# Machine-learning estimates for real and hypothetical materials

| Compound | Symmetry | Method | Bulk modulus [GPa] |
|---|---|---|---|
| C$_5$Ca$_4$Co$_2$Cu | C2/m, no. 12 | ML-r2SCAN meta-GGA | 81 |
| MoSb$_4$ | C2/c, no. 15 | ML-r2SCAN meta-GGA | 69 |
| GaLa$_3$N | Pm$\bar{3}$m, no. 221 | ML-r2SCAN meta-GGA | 71 |
| Mn$_2$O$_6$Te | P$\bar{3}$1m, no. 162 | ML-r2SCAN+U | 177 |
| BaCl$_4$F$_4$In$_2$Th | Pmmm, no. 47 | ML-r2SCAN+rVV10 | 32.8 |
| Tl3Ba3HfIrTa4O18 | P-3m1, trigonal | ML-r2SCAN meta-GGA | 182 |
| Ge$_6$LaMn$_6$ | R$\bar{3}$m, no. 166 | ML-r2SCAN meta-GGA | 89 |
| CdMgSb$_2$Sr | P3m1, no. 156 | ML-r2SCAN meta-GGA | 41.1 |